Predictions of a model fitted to DFT for known or invented materials (not simulated directly)

According to ML-hybrid DFT (HSE06), amorphous Al oxynitride with 23% N (remark: a learned potential made the glass) has a predicted gap with tail states of 4.0 eV. According to ML-DFT (r2SCAN), melt-quenched amorphous Si₀.₄₅La₀.₃₅Sr₀.₁₂Ti₀.₀₈O₁.₇₀₅ (remark: a learned potential made the glass) has a predicted gap with tail states of 3.8 eV. At the ML-r²SCAN+D3 level, melt-quenched amorphous As₁₁Ga₄S₆₁Sb₉Se₁₅ (remark: a learned potential made the glass) shows a predicted gap without tail states of 1.6 eV. At the ML-DFT (r2SCAN) level, melt-quenched amorphous Si₀.₇₆Mg₀.₂₄O₁.₇₆ (remark: a learned potential made the glass) shows a predicted gap with tail states of 4.5 eV. At the ML-hybrid DFT (HSE06) level, melt-quenched amorphous As₄₃Sb₂₁Se₁₈Te₁₈ (remark: a learned potential made the glass) shows a predicted gap without tail states of 1.5 eV. According to ML-hybrid DFT (HSE06), melt-quenched amorphous Ta₀.₅₁Si₀.₂₉Mg₀.₂O₂.₀₅₅ (remark: a learned potential made the glass) has a predicted gap with tail states of 4.9 eV. At the ML-DFT (r2SCAN) level, amorphous Si51Mg49 oxynitride with 21% N (remark: a learned potential made the glass) shows a predicted gap with tail states of 3.4 eV. At the ML-hybrid DFT (HSE06) level, amorphous Si41Sr27Y23Sc9 oxide (remark: a learned potential made the glass) shows a predicted gap with tail states of 5.5 eV. At the ML-hybrid DFT (HSE06) level, melt-quenched amorphous SiYTaOxNy (Si:Y:Ta = 61:28:11, O:N = 77:23) (remark: a learned potential made the glass) shows a predicted gap with tail states of 4.2 eV. According to ML-r²SCAN+D3, melt-quenched amorphous As₁₅Ge₅S₃₁Se₄₉ (remark: a learned potential made the glass) has a predicted gap without tail states of 1.9 eV. According to ML-hybrid DFT (HSE06), melt-quenched amorphous Si₀.₈₅Mg₀.₁Al₀.₀₅O₁.₈₇₅ (remark: a learned potential made the glass) has a predicted gap with tail states of 5.9 eV. According to ML-DFT (r2SCAN), amorphous Al46Si45La9 oxide (remark: a learned potential made the glass) has a predicted gap with tail states of 4.3 eV. At the ML-hybrid DFT (HSE06) level, melt-quenched amorphous Si₀.₅₂La₀.₄₂Y₀.₀₆O₁.₇₆ (remark: a learned potential made the glass) shows a predicted gap with tail states of 5.7 eV. At the ML-DFT (r2SCAN) level, melt-quenched amorphous SiScLaOxNy (Si:Sc:La = 66:25:9, O:N = 77:23) (remark: a learned potential made the glass) shows a predicted gap with tail states of 3.4 eV. At the ML-hybrid DFT (HSE06) level, amorphous Y85Si15 oxide (remark: a learned potential made the glass) shows a predicted gap with tail states of 5.1 eV. At the ML-hybrid DFT (HSE06) level, melt-quenched amorphous Al₀.₆₈Si₀.₂₈Ti₀.₀₄O₁.₆₆ (remark: a learned potential made the glass) shows a predicted gap with tail states of 4.7 eV. At the ML-DFT (r2SCAN) level, melt-quenched amorphous TiSiYOxNy (Ti:Si:Y = 63:33:4, O:N = 73:27) (remark: a learned potential made the glass) shows a predicted gap with tail states of 2.1 eV. At the ML-DFT (r2SCAN) level, amorphous Sr63Si37 oxynitride with 13% N (remark: a learned potential made the glass) shows a predicted gap with tail states of 3.0 eV. At the ML-DFT (r2SCAN) level, melt-quenched amorphous Si₀.₇₁Y₀.₂₅Ti₀.₀₄O₁.₈₇₅ (remark: a learned potential made the glass) shows a predicted gap with tail states of 3.8 eV. According to ML-DFT (r2SCAN), melt-quenched amorphous Y₀.₆La₀.₂₉Ti₀.₀₆Al₀.₀₅O₁.₅₃ (remark: a learned potential made the glass) has a predicted gap with tail states of 3.7 eV. According to ML-DFT (r2SCAN), amorphous Si50Sr50 oxynitride with 34% N (remark: a learned potential made the glass) has a predicted gap with tail states of 2.8 eV. At the ML-hybrid DFT (HSE06) level, melt-quenched amorphous SiAlOxNy (Si:Al = 78:22, O:N = 89:11) (remark: a learned potential made the glass) shows a predicted gap with tail states of 5.2 eV. At the ML-hybrid DFT (HSE06) level, melt-quenched amorphous Sb₄₆Se₄₁Te₁₃ (remark: a learned potential made the glass) shows a predicted gap without tail states of 1.5 eV. According to ML-DFT (r2SCAN), amorphous Hf46Al39Ti15 oxide (remark: a learned potential made the glass) has a predicted gap with tail states of 3.2 eV. At the ML-r²SCAN+D3 level, amorphous Ga13Sb7Si8S72 (remark: a learned potential made the glass) shows a predicted gap without tail states of 1.8 eV. At the ML-r²SCAN+D3 level, melt-quenched amorphous As₆₃Te₃₇ (remark: a learned potential made the glass) shows a predicted gap without tail states of 1.1 eV. At the ML-hybrid DFT (HSE06) level, melt-quenched amorphous Ga₁₂Ge₂₀S₄₇Se₂₁ (remark: a learned potential made the glass) shows a predicted gap without tail states of 2.6 eV. At the ML-hybrid DFT (HSE06) level, melt-quenched amorphous Ge₃₃Se₆₇ (remark: a learned potential made the glass) shows a predicted gap without tail states of 2.2 eV. At the ML-hybrid DFT (HSE06) level, melt-quenched amorphous Si₀.₆₉Al₀.₂₄La₀.₀₇O₁.₈₄₅ (remark: a learned potential made the glass) shows a predicted gap with tail states of 5.7 eV. At the ML-r²SCAN+D3 level, melt-quenched amorphous Ga₂₇S₄₁Sb₁₅Si₁₀Te₇ (remark: a learned potential made the glass) shows a predicted gap without tail states of 1.7 eV. At the ML-hybrid DFT (HSE06) level, melt-quenched amorphous La₀.₈₆Si₀.₁₄O₁.₅₇ (remark: a learned potential made the glass) shows a predicted gap with tail states of 4.9 eV. According to ML-hybrid DFT (HSE06), melt-quenched amorphous Si₀.₇₇Al₀.₁₉Ti₀.₀₄O₁.₉₀₅ (remark: a learned potential made the glass) has a predicted gap with tail states of 5.0 eV.